A fitted model's guesses (not first-principles results).

| compound | space group | case | functional | remark | result |
|---|---|---|---|---|---|
| orthorhombic ZrSi2 (001)/cubic CdSe (111)A stack | - | - | ML-r²SCAN+rVV10 | this method failed a lab check | ideal work of separation (W_sep) 0.98 J m-2 |
| O-terminated diamond (001) with an Y overlayer | - | - | ML-r2SCAN | - | interfacial energy -7.06 J m-2 |
| rhombohedral NiCl2 (0001)/cubic Si (110) stack, lattice match 2 | - | - | ML-r²SCAN+rVV10 | this method failed a lab check | ideal work of separation (W_sep) 0.22 J m-2 |
| RbNaSrV3O9 | No. 1 | - | ML-r²SCAN+U | - | mh* 11.9 mₑ |
| TiTaSbO6(2-21) surface | No. 2 | - | an ML model of the study of adsorption in HSE06+D4 (starting from r²SCAN's structures) | - | energy of adsorption of CO from the D4-corrected HSE06 hybrid functional -0.45 eV |
| In2SnO5 | Cmcm | at 300 K | ML-r2SCAN | - | lattice contribution to thermal conductivity in the isotopically pure limit 8.4 W m⁻¹ K⁻¹ |
| silicon tantalum aluminum oxynitride glass (Ta/(Si+Ta+Al) = 0.14, Al/(Si+Ta+Al) = 0.05, N/(N+O) = 0.34) | - | - | ML-r2SCAN | a learned potential made the glass | energy of formation -2.18 eV per atom |
| amorphous Y43Pt37Ti10Ta10 oxide | - | - | ML-r²SCAN+rVV10 | a learned potential made the glass | Young's modulus of elasticity 100 GPa |
| RbGaGeO4 | P63 | - | ML-r2SCAN | - | electron effective mass m* 0.41 mₑ |
| tantalum gallium carbide (Ta4Ga2C) | No. 12 | - | ML-r2SCAN | - | estimated VBM–CBM gap 0.00 eV |
| TlGaTe2 | I4/mcm | - | ML-r²SCAN+rVV10 | - | average LTC at room temperature excluding isotope scattering, from r2SCAN Boltzmann transport calculations 0.66 W m⁻¹ K⁻¹ |
| fcc platinum | - | single silver impurity atom | ML-r2SCAN | - | solution energy relative to the elemental solute 0.06 eV |
| Co0.69B0.23Fe0.08 glass | - | - | ML-r2SCAN | a learned potential made the glass | mass density (ρ) 8.20 g/cm3 |
| S0.36Se0.33Ge0.31 glass | - | - | ML-r2SCAN | a learned potential made the glass | static relative permittivity 6.70 |
| cubic Lu2O3 (100) covered by rhombohedral AgScO2 (01-12) | - | - | ML-r²SCAN+rVV10 with HSE06 band edges | - | valence band step from Lu2O3 to AgScO2 0.74 eV |
| MgSrGa4Ge2N8 | No. 6 | - | ML-r²SCANh | - | electronic dielectric constant 4.97 |
| silicon tantalum scandium oxynitride glass (Ta/(Si+Ta+Sc) = 0.22, Sc/(Si+Ta+Sc) = 0.12, N/(N+O) = 0.3) | - | - | an ML model of a learned potential | - | mass density (ρ) 3.99 g/cm3 |
| monolayer HfSe2 on TiSe2 | - | - | ML-r²SCAN+rVV10 | - | work of adhesion W_adh for rigid separation 0.25 J m-2 |
| Rb2Mn12Si3H4O24 | No. 4 | - | ML-r2SCAN | - | estimated VBM–CBM gap 1.45 eV |
| GaSb/GaAs0.375Sb0.625 on GaAs(001) | - | - | ML-HSE06 + SOC | this method failed a lab check | valence band step from GaAs0.375Sb0.625 to GaSb 0.35 eV |
| magnesium indium oxide (Mg3In2O6) | No. 4 | - | ML-r²SCAN, quasi-harmonic to first order | - | direction-averaged linear expansion coefficient αL(300 K) computed with the r2SCAN functional 8.3 10⁻⁶/K |
| amorphous Co72Fe19Ta9 | - | - | ML-r2SCAN | a learned potential made the glass | formation energy E_f 0.07 eV per atom |
| intermetallic NbFePd4 | No. 65 | - | ML-r2SCAN | - | formation energy per atom -0.27 eV per atom |
| Zn2Ga6CuSi3O18 | No. 39 | - | ML-r2SCAN | - | estimated VBM–CBM gap 1.53 eV |